{"formula": "monoclinic MgCdSb4SiBr8", "sg": "Cm, No. 8", "xc": "ML-r²SCAN+rVV10", "hole mass [m_e]": 0.57}
{"formula": "Li4Mo3H22C27O11", "sg": "Cm", "xc": "ML-r²SCAN+rVV10", "hole mass [m_e]": 10.2}
{"formula": "tetragonal Ba4Ac2Cu2O9", "sg": "P-4n2, No. 118", "xc": "ML-r2SCAN meta-GGA", "hole mass [m_e]": 1.03}
{"formula": "rhombohedral Yb(TeO3)F", "sg": "R3m, No. 160", "xc": "ML-r2SCAN meta-GGA", "hole mass [m_e]": 5.4}